Task: estimate the ML-DFT (r2SCAN) result for HoPd₂Ge₂ [I4/mmm, #139].
Answer: interband ε2 (1.25 eV) 17.9

Task: estimate the ML-DFT (r2SCAN) result for RhGaGe [I4mm, #107].
Answer: interband ε2 (1.25 eV) 18.4

Q: What does ML-DFT (r2SCAN) give for TeFeIrPt [Pm3̄, #200]?
A: The interband ε2 (1.25 eV) is 29.5.

Q: What does ML-DFT (r2SCAN) give for LaIrPdGa [Pm, #6]?
A: The interband ε2 (1.25 eV) is 26.2.

Task: estimate the ML-DFT (r2SCAN) result for Mg2Sn [Cmcm].
Answer: interband ε2 (1.25 eV) 22.8

Q: What does ML-DFT (r2SCAN) give for ReZnC4 [I4/mcm]?
A: The interband ε2 (1.25 eV) is 6.5.

Task: estimate the ML-DFT (r2SCAN) result for LaWGe [P2₁/c, #14].
Answer: interband ε2 (1.25 eV) 23.2

Task: estimate the ML-DFT (r2SCAN) result for YSnMn [Cmcm, #63].
Answer: interband ε2 (1.25 eV) 22.0

Q: What does ML-DFT (r2SCAN) give for Ni6Ga2C [Fm-3m]?
A: The interband ε2 (1.25 eV) is 31.3.

Task: estimate the ML-DFT (r2SCAN) result for Au₄ZrSnSb₂ [I4/mmm, #139].
Answer: interband ε2 (1.25 eV) 37.6

Task: estimate the ML-DFT (r2SCAN) result for HfMg₃Sc₂Ti₂N₅ [P4/mmm, #123].
Answer: interband ε2 (1.25 eV) 14.9

Q: What does ML-DFT (r2SCAN) give for Ba₆Sc₆Fe₁₀Co₆Ag₃ [P3̄m1, #164]?
A: The interband ε2 (1.25 eV) is 24.3.

Q: What does ML-DFT (r2SCAN) give for MnZn₆Pt [Fm3̄m, #225]?
A: The interband ε2 (1.25 eV) is 35.7.

Q: What does ML-DFT (r2SCAN) give for RhPdTe4 [P21/c]?
A: The interband ε2 (1.25 eV) is 23.0.

Task: estimate the ML-DFT (r2SCAN) result for Zr3TiAu4 [P4/mmm].
Answer: interband ε2 (1.25 eV) 22.8

Q: What does ML-DFT (r2SCAN) give for Ba₂NiRh₃Sb₄ [P4̄m2, #115]?
A: The interband ε2 (1.25 eV) is 18.4.

Q: What does ML-DFT (r2SCAN) give for Sr₂Rh₂Zn₃ [C2/m, #12]?
A: The interband ε2 (1.25 eV) is 22.0.

Task: estimate the ML-DFT (r2SCAN) result for Ca₄In₂Al [R3̄m, #166].
Answer: interband ε2 (1.25 eV) 29.6

Task: estimate the ML-DFT (r2SCAN) result for Na₁₂Hg [Im3̄, #204].
Answer: interband ε2 (1.25 eV) 6.7

Task: estimate the ML-DFT (r2SCAN) result for RhTcTe4 [Cmmm].
Answer: interband ε2 (1.25 eV) 15.9

Q: What does ML-DFT (r2SCAN) give for La₂CuBe₂ [Imm2, #44]?
A: The interband ε2 (1.25 eV) is 38.1.

Q: What does ML-DFT (r2SCAN) give for HfRu₂Pd₉ [P4/mmm, #123]?
A: The interband ε2 (1.25 eV) is 46.8.

Q: What does ML-DFT (r2SCAN) give for C15 TaCr₂?
A: The interband ε2 (1.25 eV) is 29.6.

Task: estimate the ML-DFT (r2SCAN) result for Ba₂InSi₇ [P4̄m2, #115].
Answer: interband ε2 (1.25 eV) 20.3